Predictions of a model fitted to DFT for possibly hypothetical materials:

V(110)–fluorite-type PbF2(110) interface / ML-r2SCAN+rVV10 (remark: this method failed a lab check) / interfacial work of separation 2.11 J/m2
a-Ga8Ge38Si34Se20 / ML-r2SCAN+rVV10 (remark: a learned potential made the glass) / elastic modulus (E) 77 GPa
Ta with Os in solid solution (500 K) / ML-r2SCAN / free energy of solute segregation to grain boundaries -0.39 eV
SrLaMnWO6 (I-4, #82) / ML-r2SCAN+U (remark: without LO-TO splitting) / top zone-centre optical mode 765 cm^-1
MgZnSe2 (R3m, #160) / ML-r2SCAN+rVV10 / bulk modulus K 58 GPa
1L PtS2 in contact with ZrC(100) / ML-r2SCAN+rVV10 with HSE06 band edges (remark: this method failed a lab check) / Schottky barrier to the conduction band 0.60 eV
interface of In0.375Ga0.625As0.5625P0.4375 with GaAs, coherently strained to (110)-oriented GaAs / ML-HSE06 with spin–orbit coupling (remark: this method failed a lab check) / band offset VBM(In0.375Ga0.625As0.5625P0.4375) − VBM(GaAs) -0.08 eV
Sr2NiGe2O7 (P-421m, #113), (001)-oriented surface / ML-r2SCAN / surface energy γ 0.92 J/m2
Cd(0001)–ZrO2(001) (baddeleyite type) interface / ML-r2SCAN+rVV10 (remark: this method failed a lab check) / interfacial work of separation 0.56 J/m2
Y6AgIn5 (Cmmm, #65) / ML-r2SCAN / modulus of rigidity 26.8 GPa
Ir with B in solid solution (550 K) / ML-r2SCAN / free energy of solute segregation to grain boundaries -1.68 eV
Ta2W2O11 (R-3m, #166) / ML-r2SCAN / modulus of rigidity 27.0 GPa
Y2O3 (Ia-3, #206), vacancy-mediated yttrium self-diffusion, ion charge: 3, path: the easiest / ML-HSE06 on a learned potential's paths / diffusion barrier 2.46 eV
PdGeO4 (C2/m, #12), substitutional aluminum impurity at the germanium site (Al_Ge) / ML-r2SCAN+rVV10 with HSE06 band edges (remark: further charges may be stable) / ε(+1/0) − Ev 0.55 eV
Rb4S3 (P21/c, #14), (110)-oriented surface, from the bulk band edges / ML-HSE06 / ionization energy 3.26 eV
Pb2BeSi2O7 (C2/c) / ML-r2SCAN / clamped-ion permittivity ε∞ computed with the r2SCAN functional 3.80
CoMnFeTe4 (Pm, #6) / ML-r2SCAN / ΔEf -0.20 eV/atom
V2AlC on a 4H-SiC(000-1) substrate / ML-r2SCAN / areal energy density of the interface 0.44 J/m2
CrS6F2 (C2/m, #12) / ML-HSE06 / estimated electronic band gap 2.01 eV
Mg3V on top of a-ZrO2, with 4.5 interfacial O atoms per nm² / ML-r2SCAN (remark: a learned potential made the glass; this method failed a lab check) / effective workfunction Φ_eff 3.51 eV
ZnMgS2 (Pmn21, #31), sulfur on the zinc site (S_Zn) / ML-r2SCAN+rVV10 with HSE06 band edges (remark: further charges may be stable) / ε(+1/0) − Ev 0.84 eV
ZrNi2Si2 on Cd2SeTe(001) / ML-r2SCAN / areal energy density of the interface 0.84 J/m2
C2/m TaSb2(001) on Pmmn CuTe(001) / ML-r2SCAN+rVV10 (remark: this method failed a lab check) / interfacial work of separation 1.34 J/m2
NiV2F12 (P-1, #2) / ML-r2SCAN+U (remark: without LO-TO splitting) / top zone-centre optical mode 775 cm^-1
U2CuAu3 (Fmmm, #69), (211)-oriented surface / ML-r2SCAN / surface energy γ 1.29 J/m2
BaLi2Se2 (P-3m1, #164) / ML-HSE06 / electronic part of the relative permittivity (εel) 4.48
crystalline TaVC2 on top of a-SiO2 / ML-r2SCAN (remark: a learned potential made the glass) / unrelaxed Wad 0.77 J/m2
SrCa3Al8O16 (P-4m2, #115), (110)-oriented surface / ML-r2SCAN / ionization energy 5.38 eV
SbScO3 (R-3, #148) / ML-r2SCAN+U, with HSE06's ε∞ / total (electronic + ionic) dielectric constant 10.5
CaAlTaO5 (C2/c) / ML-r2SCAN+rVV10 / conduction-band effective mass 1.34 mₑ
a-Al0.62Si0.38O1.57N0.08 / ML-r2SCAN with HSE06's shift (remark: a learned potential made the glass; this method failed a lab check) / estimated Tauc gap 5.90 eV
ErTl2FeGe2Pd (Pmc21, #26) / ML-r2SCAN / ΔEf -0.28 eV/atom